Q: What does ML-r2SCAN with HSE06 band edges give for interstitial F in calcium tetrafluoroborate (C2/m, no. 12) (remark: further charges may be stable)?
A: The transition level above valence band (0/-1) is 3.41 eV.

Task: estimate the ML-r2SCAN+rVV10 result for monolayer GeSe on ZrTe2.
Answer: unrelaxed work of separation 0.31 J/m²

Task: estimate the ML-r2SCAN meta-GGA result for Ra2P (I4/mmm, no. 139).
Answer: mean linear thermal expansion at 300 K 19.6 ppm/K

Q: What does ML-r2SCAN+rVV10 give for Al(111)/TiO2-terminated SrTiO3(001) (cubic perovskite structure) (remark: this method failed a lab check)?
A: The work of separation is 1.32 J/m².

Task: estimate the ML-r2SCAN meta-GGA result for Mg3Ni2H10O10 (Cm, no. 8) (at a temperature of 300 K).
Answer: isotopically pure lattice thermal conductivity 6.6 W/(m K)

Q: What does ML-HSE06 with spin–orbit coupling give for GaAs0.3125Sb0.6875/In0.25Al0.75As on GaAs(001) (remark: this method failed a lab check)?
A: The electron barrier from the first layer into the second is -0.03 eV.

Task: estimate the ML-r2SCAN meta-GGA result for the (010) surface of NiV2O6 (Pbam).
Answer: ionization potential 7.98 eV

Q: What does ML-HSE06 hybrid DFT give for Si3P6PdPt2Pb2 (R3m, no. 160)?
A: The estimated band gap is 0.15 eV.

Q: What does ML-r2SCAN+U give for Ca2MnGaO5 (Pnma, no. 62) (remark: without LO-TO splitting)?
A: The highest zone-center phonon frequency is 741 cm⁻¹.

Task: estimate the ML-r2SCAN meta-GGA result for Ta6AgFe5 (Immm, no. 71).
Answer: formation energy 0.07 eV per atom

Task: estimate the ML-r2SCAN meta-GGA result for La14Mn3Ni32Ge21Sb8 (P-6, no. 174).
Answer: bulk modulus 109 GPa

Task: estimate the ML-r2SCAN meta-GGA result for a-Si-La-O-N (cation ratio Si:La = 74:26, N/(N+O) = 0.18) (remark: a learned potential made the glass).
Answer: estimated gap with tail states 3.59 eV

Task: estimate the ML-r2SCAN+rVV10 result for Mg7ScAgPo7Te2 (I-4c2) (remark: without LO-TO splitting).
Answer: highest zone-center phonon frequency 280 cm⁻¹

Q: What does ML-r2SCAN meta-GGA give for a neutral Te vacancy in PtSnTe (Pca21) (Te-rich)?
A: The formation energy is 2.95 eV.

Q: What does ML-r2SCAN meta-GGA give for the (111) surface plane of VCo2O2 (Cmmm, no. 65)?
A: The work function is 4.10 eV.

Q: What does ML-r2SCAN+rVV10 give for HPbC6S4N7 (Pbca)?
A: The shear modulus is 8.0 GPa.